Machine-learning estimates, not calculations

Im-3m Na(111) on Pm-3m NdZn(111) by ML-estimated r²SCAN+rVV10 => W_sep 1.05 J m⁻²
cubic Co₂MnSi(111) on cubic MgAg(100) by ML-estimated r²SCAN+rVV10 => W_sep 2.93 J m⁻²
bcc Ta(110) on monoclinic NbSb₂(101̄) by ML-estimated r²SCAN+rVV10 => W_sep 2.64 J m⁻²
rhombohedral Zr₃O(0001) on rhombohedral Tl₂O(0001) by ML-estimated r²SCAN+rVV10 (remark: this method failed a lab check: work of separation) => W_sep 1.3 J m⁻²
cubic CoSi(111) on MAX-phase Ti₂AlN(0001) by ML-estimated r²SCAN+rVV10 => W_sep 5.35 J m⁻²
hexagonal TiB₂(0001) on zinc-blende AlSb(111)B by ML-estimated r²SCAN+rVV10 (remark: this method failed a lab check: work of separation) => W_sep 3.56 J m⁻²
tetragonal MnIr(101) on β-BeO₂H₂(011) by ML-estimated r²SCAN+rVV10 (remark: this method failed a lab check: work of separation) => W_sep 0.78 J m⁻²
P4/mmm FePt(001) on F-43m GaAs(110) by ML-estimated r²SCAN+rVV10 (remark: this method failed a lab check: work of separation) => W_sep 2.87 J m⁻²
orthorhombic TlF(100) on orthorhombic AlGaN₂(100) [wurtzite (11-20)] by ML-estimated r²SCAN+rVV10 => W_sep 0.58 J m⁻²
Nb(110) on top of KMgF₃(110) by ML-estimated r²SCAN+rVV10 (remark: this method failed a lab check: a work of adhesion's change between two substrates) => W_sep 0.74 J m⁻²
orthorhombic PdSi(101) on trigonal Ge₂As₂Te₅(0001) by ML-estimated r²SCAN+rVV10 (remark: this method failed a lab check: work of separation) => W_sep 1.02 J m⁻²
cubic ScSe(100) on cubic ZrB₁₂(100) by ML-estimated r²SCAN+rVV10 => W_sep 2.45 J m⁻²
bcc Ta(110) on hexagonal Zr₅Si₃(101̄1) by ML-estimated r²SCAN+rVV10 => W_sep 3.71 J m⁻²
cubic V₃Si(111) on fcc Au(111) by ML-estimated r²SCAN+rVV10 => W_sep 3.5 J m⁻²
orthorhombic NbB(001) on orthorhombic Pd₂B(010) by ML-estimated r²SCAN+rVV10 => W_sep 3.62 J m⁻²
orthorhombic Cr₃C₂(001) on fcc Au(111) by ML-estimated r²SCAN+rVV10 => W_sep 3.05 J m⁻²
P63/mmc Tm(0001) on P63/mmc Os(10-10) by ML-estimated r²SCAN+rVV10 => W_sep 4.74 J m⁻²
tetragonal ZrS(001) on tetragonal ZnGa₂S₄(100) by ML-estimated r²SCAN+rVV10 (remark: this method failed a lab check: work of separation) => W_sep 0.8 J m⁻²
MAX-phase Ti₂AlN(0001) on tetragonal MnIr(112) by ML-estimated r²SCAN+rVV10 => W_sep 4.87 J m⁻²
Ca(001) on B2O3(01−11) (trigonal boria structure) by ML-estimated r²SCAN+rVV10 (remark: this method failed a lab check: a work of adhesion's change between two substrates) => W_sep 0.79 J m⁻²
cubic TaN(100) on cubic LuRh₂(110) by ML-estimated r²SCAN+rVV10 => W_sep 3.2 J m⁻²
Be(0001) on B-ended VB2(0001) (aluminium diboride structure) by ML-estimated r²SCAN+rVV10 (remark: this method has passed no lab check, and failed one on pairs that react) => W_sep 3.27 J m⁻²
fcc Ni(110) on β-W(100) by ML-estimated r²SCAN+rVV10 => W_sep 5.3 J m⁻²
Cmcm TaB(010) on Pnnm CuSe2(001) by ML-estimated r²SCAN+rVV10 => W_sep 3.77 J m⁻²
R-3m Bi(01-15) on Fd-3m LuIr2(111) by ML-estimated r²SCAN+rVV10 => W_sep 1.99 J m⁻²
cubic TbHg(111) on orthorhombic Pd₂B(010) by ML-estimated r²SCAN+rVV10 => W_sep 3.07 J m⁻²
Im-3m Fe(110) on Cmcm La3TaO7(110) by ML-estimated r²SCAN+rVV10 (remark: this method failed a lab check: work of separation) => W_sep 1.17 J m⁻²
B2 TiTc(100) on monoclinic CuAl(112̄) by ML-estimated r²SCAN+rVV10 => W_sep 4.19 J m⁻²
β-Mo₂N(101) on cubic NbRuSb(100) by ML-estimated r²SCAN+rVV10 (remark: this method failed a lab check: work of separation) => W_sep 4.07 J m⁻²
cubic Ni₃Ge(111) on cubic YZn(111) by ML-estimated r²SCAN+rVV10 => W_sep 3.2 J m⁻²
monoclinic Co₂Al₉(001) on cubic FeSi(100) by ML-estimated r²SCAN+rVV10 (remark: this method failed a lab check: work of separation) => W_sep 3.88 J m⁻²
I4/mcm CoSn2(110) on P4/mmm TaRu(101) by ML-estimated r²SCAN+rVV10 => W_sep 3.19 J m⁻²